Estimates, from a fitted model

Columns: ML-estimated heat of formation [eV/atom]; ML-estimated bulk modulus B [GPa]; ML-estimated point of fusion [K]; ML-estimated heat conductivity [W/(m K)]; ML-estimated Debye temperature [K]
La5Dy3ZnSb2O18: -3.26 146 2100 1.44 419
Mg₂WO₅: -2.70 134 1900 4.29 509
Sb₇Te₁₀: -0.12 36.0 890 1.58 161
Mg₃(AsS₄)₂ (P2₁/c): -0.86 35.0 1000 2.16 304
CdAg₂: -0.06 88 980 202 199
SbBrO: -1.13 25.0 660 1.48 173
NdAl4Ga3O12: -3.06 200 1800 4.07 653
H3MoN3 (Cc): -0.14 23.9 570 4.07 341